Q: What does ML-r²SCAN with HSE06 band edges give for ScAg on GaN(10-10) (remark: this method failed a lab check)?
A: The electron barrier is 0.61 eV.

Task: estimate the ML-r²SCAN with HSE06 band edges result for Tb on 3C-SiC(001) (remark: this method failed a lab check; 4f levels left out).
Answer: electron barrier 0.44 eV

Q: What does ML-r²SCAN with HSE06 band edges give for RuO2 on an AlGaN2(0001) substrate (remark: this method failed a lab check)?
A: The electron barrier is 1.94 eV.

Q: What does ML-r²SCAN with HSE06 band edges give for Hf2Ga3 on an AlGaN2(0001) substrate (remark: this method failed a lab check)?
A: The electron barrier is 1.05 eV.

Q: What does ML-r²SCAN with HSE06 band edges give for TiGa3 on a Si(111) substrate, with segregated Te (remark: this method failed a lab check)?
A: The electron barrier is 0.30 eV.

Task: estimate the ML-r²SCAN with HSE06 band edges result for NbIr on an AlN(0001) substrate (remark: this method failed a lab check).
Answer: electron barrier 2.93 eV

Q: What does ML-r²SCAN with HSE06 band edges give for Hf3Si2 on a β-Ga2O3(001) substrate (remark: this method failed a lab check)?
A: The electron barrier is -0.07 eV.

Task: estimate the ML-r²SCAN with HSE06 band edges result for La2Ni3 on a Cd2SeTe(001) substrate (remark: this method failed a lab check).
Answer: electron barrier -0.39 eV

Q: What does ML-r²SCAN with HSE06 band edges give for La3In on Si(110) (remark: this method failed a lab check)?
A: The electron barrier is 0.44 eV.

Q: What does ML-r²SCAN with HSE06 band edges give for PdGa5 on a CdSe(10-10) substrate (remark: this method failed a lab check)?
A: The electron barrier is -0.10 eV.

Task: estimate the ML-r²SCAN with HSE06 band edges result for TiZn3 on a Ge(110) substrate (remark: this method failed a lab check).
Answer: electron barrier 0.47 eV

Task: estimate the ML-r²SCAN with HSE06 band edges result for VH2 on BeTe(001) (remark: this method failed a lab check).
Answer: electron barrier 1.67 eV

Q: What does ML-r²SCAN with HSE06 band edges give for ZrRu on a ZnS(001) substrate (remark: this method failed a lab check)?
A: The electron barrier is 0.86 eV.

Q: What does ML-r²SCAN with HSE06 band edges give for ErAu on a 3C-SiC(110) substrate (remark: this method failed a lab check; 4f levels left out)?
A: The electron barrier is 0.72 eV.

Q: What does ML-r²SCAN with HSE06 band edges give for PdCu on a c-BN(110) substrate (remark: this method failed a lab check)?
A: The electron barrier is 2.92 eV.

Task: estimate the ML-r²SCAN with HSE06 band edges result for Zr3Ir on a 4H-SiC(000-1) substrate (remark: this method failed a lab check).
Answer: electron barrier 1.32 eV

Task: estimate the ML-r²SCAN with HSE06 band edges result for RhO2 on a 4H-SiC(0001) substrate (remark: this method failed a lab check).
Answer: electron barrier 1.86 eV

Task: estimate the ML-r²SCAN with HSE06 band edges result for V2Ga5 on an InAlAs2(110) substrate (remark: this method failed a lab check).
Answer: electron barrier 0.55 eV

Q: What does ML-r²SCAN with HSE06 band edges give for LaNi3 on ZnO(0001) (remark: this method failed a lab check)?
A: The electron barrier is -0.53 eV.

Q: What does ML-r²SCAN with HSE06 band edges give for ErSi on a β-Ga2O3(100) substrate (remark: this method failed a lab check; 4f levels left out)?
A: The electron barrier is 0.02 eV.

Task: estimate the ML-r²SCAN with HSE06 band edges result for La3Sn7 on a GaP(100) substrate (remark: this method failed a lab check).
Answer: electron barrier 1.02 eV

Task: estimate the ML-r²SCAN with HSE06 band edges result for PdSn on ZnO(000-1) (remark: this method failed a lab check).
Answer: electron barrier 0.37 eV

Q: What does ML-r²SCAN with HSE06 band edges give for PdTe2 on Ge(001) (remark: this method failed a lab check)?
A: The electron barrier is 0.54 eV.

Q: What does ML-r²SCAN with HSE06 band edges give for Nb3Sb on a SiGe(110) substrate (remark: this method failed a lab check)?
A: The electron barrier is 0.57 eV.

Task: estimate the ML-r²SCAN with HSE06 band edges result for IrTe2 on a GaN(000-1) substrate (remark: this method failed a lab check).
Answer: electron barrier 2.31 eV

Task: estimate the ML-r²SCAN with HSE06 band edges result for YZn3 on a CdZnTe2(001) substrate (remark: this method failed a lab check).
Answer: electron barrier 0.42 eV

Task: estimate the ML-r²SCAN with HSE06 band edges result for PdSi on an InAlP2(110) substrate (remark: this method failed a lab check).
Answer: electron barrier 1.17 eV

Q: What does ML-r²SCAN with HSE06 band edges give for ZrH on Si(001), with segregated Sc (remark: this method failed a lab check)?
A: The electron barrier is 0.22 eV.

Task: estimate the ML-r²SCAN with HSE06 band edges result for TiCu2Al on a ZnS(110) substrate (remark: this method failed a lab check).
Answer: electron barrier 1.20 eV

Q: What does ML-r²SCAN with HSE06 band edges give for Zr3Au on a CdZnTe2(110) substrate (remark: this method failed a lab check)?
A: The electron barrier is 0.35 eV.

Task: estimate the ML-r²SCAN with HSE06 band edges result for TiIr3 on an AlGaN2(10-10) substrate (remark: this method failed a lab check).
Answer: electron barrier 2.06 eV

Task: estimate the ML-r²SCAN with HSE06 band edges result for Nb3Au2 on an AlGaAs2(001) substrate (remark: this method failed a lab check).
Answer: electron barrier 0.89 eV